Estimates, from a fitted model

# ML-estimated band gap energy [electron-volts]; ML-estimated T_m [K]; ML-estimated formation energy [eV/atom]; ML-estimated Vickers hardness [GPa]; ML-estimated θ_D [K]
GeNaP 1.25 970 -0.37 3.6 353
Pb2P2S5.9O0.1 2.55 1000 -0.50 1.2 191
Cu2Os2O7 0.30 1400 -0.98 9 399
Eu2O4Zn 3.34 2000 -2.94 7.1 362
BaCo0.98Cu0.02SO 1.25 1700 -1.84 3.6 274
SmCoSbCrO6 2.02 1900 -2.34 12 469
CrLaNb2O8 2.41 1900 -3.03 9 466
Bi1.6Sb0.4IClO2 1.91 860 -1.16 1.4 167
C9InO9V2 (P21/c) 2.78 950 -0.98 4.6 336
Cd2Ir2O7 0.07 1500 -1.05 10 407
Cl2MoO5Sr3 3.85 1500 -2.81 2.8 281
Ba0.92Ni0.08In2Se4 2.13 1200 -1.12 1.9 182
AlAg1.75Sb5.65As0.1Se11 1.04 800 -0.32 1.1 169
CdNa2SnSe4 2.08 1000 -0.84 1.1 175
Ag2SrGe0.99Si0.01Se4 1.39 1100 -0.77 1.5 176
CoTa2O5.85N0.06P0.04 3.09 2000 -2.68 9 461